Estimated by a model fitted to DFT

crystal	theory	separation work [J/m2]
cubic ScPt(110)/pyrite-type PdSb₂(111) stack	ML-predicted r²SCAN+rVV10	2.18